Estimated by a model fitted to DFT

rhombohedral perovskite lanthanum aluminum oxide, hafnium–arsenic complex (HfLa–AsAl) / ML-estimated HSE (remark: shallow levels aren't counted) / (2−/−) defect level above the top of the valence band: 5.03 eV
argutite (germanium oxide), zirconium–beryllium complex (ZrGe–BeGe) / ML-predicted HSE (remark: shallow levels aren't counted) / (−/0) defect level above the top of the valence band: 0.93 eV
InGaZnO4 (indium gallium zinc oxide) (No. 10), silicon–iron complex (SiZn–FeZn), an ordered alloy / estimated HSE (remark: shallow levels aren't counted) / (2+/3+) defect level above the top of the valence band: 1.45 eV
monoclinic hafnium dioxide (No. 14), hafnium–zirconium complex (Hf_i–Zr_Hf) / ML-estimated HSE (remark: shallow levels aren't counted) / (2+/3+) defect level above the top of the valence band: 3.75 eV
h-BN (P63/mmc), S on N's site next to interstitial Co / surrogate HSE (remark: shallow levels aren't counted) / (0/+) defect level above the top of the valence band: 3.7 eV
wurtzite AlN (P63mc), O on N's site next to Te on N's site / ML-estimated HSE (remark: shallow levels aren't counted) / (2+/3+) defect level above the top of the valence band: 0.14 eV
monoclinic gallia, molybdenum–lithium complex (MoGa–LiGa) / ML-HSE (remark: shallow levels aren't counted) / (2−/−) defect level above the top of the valence band: 4.08 eV
c-indium sesquioxide, sodium–tungsten complex (Na_i–W_In) / estimated HSE (remark: shallow levels aren't counted) / (3+/4+) defect level above the top of the valence band: 2.23 eV
zinc-blende GaP (F-43m), As on Ga's site next to Si on Ga's site / ML-estimated HSE (remark: shallow levels aren't counted) / (+/2+) defect level above the top of the valence band: 0.76 eV
sapphire (aluminium oxide), carbon–arsenic complex (CO–AsO) / surrogate HSE (remark: shallow levels aren't counted) / (2+/3+) defect level above the top of the valence band: 2.33 eV
wurtzite GaN (P63mc), interstitial Be next to interstitial N / estimated HSE (remark: shallow levels aren't counted) / (+/2+) defect level above the top of the valence band: 0.95 eV
anatase (titania), nickel–gallium complex (NiTi–GaO) / ML-HSE (remark: shallow levels aren't counted) / (−/+) defect level above the top of the valence band: 3.1 eV